# ML estimates for real and hypothetical materials (not simulated directly)

When ZnAlAsS (Pmn21) is calculated with ML-r2SCAN, the bulk modulus is 75 GPa.
When NaNdSiSe<sub>4</sub> (P2<sub>1</sub>, no. 4) is calculated with ML-HSE06, the electronic permittivity is 5.34.
We ran ML-r2SCAN+U on NaPuMgTiO<sub>4</sub> (P2<sub>1</sub>/m, no. 11) and found that its static dielectric constant is 19.2.
When CsKIrF<sub>6</sub> (P312, no. 149) is calculated with ML-r2SCAN (remark: without LO-TO splitting), the highest zone-center phonon frequency is 571 cm⁻¹.
We ran ML-r2SCAN+rVV10 on Zn<sub>2</sub>OSe (R3m, no. 160) and found that its mean lattice thermal conductivity with one isotope of each element at 300 K by the Boltzmann equation in r2SCAN is 13.0 W/(m K).
When Cu<sub>4</sub>W<sub>5</sub>O<sub>17</sub> (P-1, no. 2) is calculated with ML-HSE06, the electronic permittivity is 5.48.
When substitutional Cl on the O site in Ba<sub>5</sub>B<sub>4</sub>TeO<sub>14</sub> (P4/mnc, no. 128) is calculated with ML-HSE06 (remark: further charges may be stable), the transition level above valence band (0/-1) is 2.91 eV.
When monolayer WSi2N4 on NbSe2 is calculated with ML-r2SCAN+rVV10 with HSE06 band edges (remark: this method failed a lab check), the electron barrier is 2.36 eV.
We ran ML-r2SCAN+rVV10 on a (011)-oriented C<sub>4</sub>H<sub>10</sub>N<sub>3</sub>O<sub>5</sub>P surface (P-1, no. 2) and found that its ionization potential is 6.41 eV.
We ran ML-r2SCAN on Rb<sub>3</sub>KHg<sub>2</sub>F<sub>9</sub> (P-3m1, no. 164) and found that its bulk modulus is 42.2 GPa.
When Sr<sub>2</sub>Au<sub>7</sub>Ti (P-4m2, no. 115) is calculated with ML-r2SCAN, the formation energy is -0.54 eV per atom.
We ran ML-HSE06 + SOC on the In<sub>0.25</sub>Al<sub>0.75</sub>As<sub>0.6875</sub>Sb<sub>0.3125</sub>/AlAs<sub>0.5625</sub>Sb<sub>0.4375</sub> heterojunction (substrate: InP(001)) (remark: this method failed a lab check) and found that its hole barrier from the first layer into the second is 0.08 eV.
When a TaRh<sub>3</sub> contact on 6H-SiC(000-1) is calculated with ML-r2SCAN with HSE06 band edges (remark: this method failed a lab check), the electron barrier is 0.99 eV.
When Sc4N2Te2O (P-4n2) is calculated with ML-r2SCAN and r2SCAN+rVV10, the static dielectric constant is 21.1.
We ran ML-r2SCAN on MgAu on Ga2AsP(001) and found that its interface energy is 0.74 J/m².
We ran ML-r2SCAN+rVV10 on a CdAs<sub>2</sub>(100)/BaPdS<sub>2</sub>(010) stack (remark: this method failed a lab check) and found that its work of separation is 0.60 J/m².